Machine-learning estimates, not calculations

- SnO (P4/nmm), Ti migration by the interstitial mechanism, tetragonal, charge +4: ML-predicted r2SCAN migration enthalpy 1.08 eV
- α-Al2O3, Sc_Al-Y_Al pair: ML-HSE06 pair binding energy at total charge +1 0.26 eV
- monoclinic HfO2 (P21/c), first-neighbour pair formed by one B atom in place of a host Hf atom and Ta at a site normally held by Hf: estimated HSE06 (remark: shallow levels aren't counted) +1/0 charge-state transition energy above the VBM 0.76 eV
- C (Fd-3m), interstitial Ni next to substitutional Ge on the C site: estimated HSE06 (remark: shallow levels aren't counted) 0/-1 ionization level above the VBM 4.25 eV
- β-Si3N4, 1NN complex of the Si-on-N substitution with As at a site normally held by Si: ML-estimated HSE06 (remark: shallow levels aren't counted) -1/-2 charge-state transition energy above the VBM 4.33 eV
- silicon, extra Ni atom between lattice sites adjacent to the Ni_i defect: surrogate HSE06 binding energy (positive if they attract) (Ni_i(0) + Ni_i(0) → Ni_i–Ni_i(0)) 0.12 eV
- hexagonal La2O3 (P-3m1), C on the O site paired with C on the O site: surrogate HSE06 (remark: shallow levels aren't counted) +6/+4 level, VBM-referenced 2.18 eV
- wurtzite GaN, complex of C on the Ga sublattice and the Cu interstitial at nearest-neighbour separation: ML-HSE06 charge-conserving binding energy for C_Ga(+1) + Cu_i(-1) → C_Ga–Cu_i(0) 2.89 eV
- InGaZnO4 (P2/m), As occupying one Ga site directly beside substitutional Sn on the In site, an ordered alloy: ML-HSE06 binding energy (positive if they attract) (between neutral defects) -0.01 eV
- rhombohedral LaAlO3, interstitial C atom in the first coordination shell of a vacant La site: ML-estimated HSE06 binding energy at E_F = the conduction band's bottom -0.97 eV
- wurtzite ZnO (P63mc), nearest-neighbour configuration of an empty Zn lattice site and Ag substituting for Zn: ML-estimated HSE06 (remark: shallow levels aren't counted) ε(+1/0) above the valence band maximum 0.39 eV
- 4H-SiC, Ti_Si-Ti_Si complex: ML-HSE06 reaction energy gain for Ti_Si(-1) + Ti_Si(0) → Ti_Si–Ti_Si(-1) 0.28 eV
- Ge (Fd-3m), interstitial Hf atoms, q = +1, diamond-cubic: ML-HSE06 migration barrier 1.89 eV
- rhombohedral lithium tantalate (R3c), vanadium hopping between interstitial positions, charge state +5: ML-r²SCAN migration barrier 2.77 eV
- wurtzite BeO, single H interstitial adjacent to a single Ca atom replacing Be: surrogate HSE06 fixed-charge binding energy for Ca_Be(-2) + H_i(-1) → Ca_Be–H_i(-3) -0.05 eV
- bixbyite Y2O3, Cl in place of one O atom paired with Hf in place of one Y atom: surrogate HSE06 binding energy for Cl_O(0) + Hf_Y(0) → Cl_O–Hf_Y(0) 0.74 eV